Task: estimate the ML-r²SCAN result for a (001)-oriented surface of tetragonal lithium hydroxide (LiOH) (#129).
Answer: energy of filled surface states above the top of the valence band 0.149 eV

Q: What does ML-r²SCAN give for a (01-12)-oriented surface of rhombohedral barium silicofluoride (BaSiF6) (#148)?
A: The energy of filled surface states above the top of the valence band is 0.431 eV.

Task: estimate the ML-r²SCAN+U result for the (10-1) surface of BaLaInO4 (P21/c).
Answer: energy of filled surface states above the top of the valence band 0.213 eV

Task: estimate the ML-r²SCAN result for a (102)-oriented surface of orthorhombic Cu2WCoO6 (#34).
Answer: energy of filled surface states above the top of the valence band 0.227 eV

Task: estimate the ML-r²SCAN result for the (2-10) surface of SrMg2FeH8 (P-1).
Answer: energy of filled surface states above the top of the valence band 0.341 eV

Task: estimate the ML-r²SCAN+U result for the (010) surface of NaCdMnF7 (P21/c).
Answer: energy of filled surface states above the top of the valence band 0.408 eV

Task: estimate the ML-r²SCAN+U result for a (110)-oriented surface of cubic Mn2La2O7 (#227).
Answer: energy of filled surface states above the top of the valence band 0.303 eV

Task: estimate the ML-r²SCAN+rVV10 result for a (100)-oriented surface of monoclinic ordered Hg0.5Zn0.5Te (#8).
Answer: energy of filled surface states above the top of the valence band 0.188 eV

Q: What does ML-r²SCAN+U give for a (110)-oriented surface of trirutile-type nickel tantalate?
A: The energy of filled surface states above the top of the valence band is 0.66 eV.

Task: estimate the ML-r²SCAN result for a (0001)-oriented surface of trigonal ytterbium oxysulfide (Yb2O2S) (#164).
Answer: energy of filled surface states above the top of the valence band 0.130 eV

Q: What does ML-r²SCAN give for a (111)-oriented surface of cubic WTeO6 (#225)?
A: The energy of filled surface states above the top of the valence band is 0.65 eV.

Task: estimate the ML-r²SCAN+rVV10 result for a (100)-oriented surface of tetragonal Al2TeS4 (#87).
Answer: energy of filled surface states above the top of the valence band 0.157 eV